# Predictions of a model fitted to DFT

## thallium bismuth uranium selenide (Tl3Bi2USe6) (C2/m, No. 12)
ML-r²SCAN+rVV10 results
hole mass: 8.0 m_e

## Li32In6BN19 (Cc, No. 9)
ML-r2SCAN meta-GGA results
hole mass: 3.5 m_e

## Sc4TiSn3W2O20 (P-1, No. 2)
ML-r2SCAN meta-GGA results
hole mass: 2.80 m_e

## Cs4K6Rb9Tl6I25 (C2, No. 5)
ML-r²SCAN+rVV10 results
hole mass: 4.0 m_e

## manganese hafnium titanium oxide (MnHfTiO6) (P42nm, No. 102)
ML-r²SCAN+U results
hole mass: 1.98 m_e

## Y9Sc6Se15N5 (C2/m, No. 12)
ML-r2SCAN meta-GGA results
hole mass: 0.84 m_e

## Hg(BrO3)(OH) (Pbcm, No. 57)
ML-r²SCAN+rVV10 results
hole mass: 3.5 m_e

## rubidium lithium cadmium oxide (RbLiCdO2) (C2/m, No. 12)
ML-r2SCAN meta-GGA results
hole mass: 3.03 m_e